# Values estimated by a neural network for materials that may not exist (not calculations)

At the ML-r2SCAN meta-GGA level, LaBi2 [I41/amd, no. 141] (remark: probably metallic, and in good metals electrons carry most of the heat) shows an amorphous limit of the lattice thermal conductivity of 0.34 W/m-K.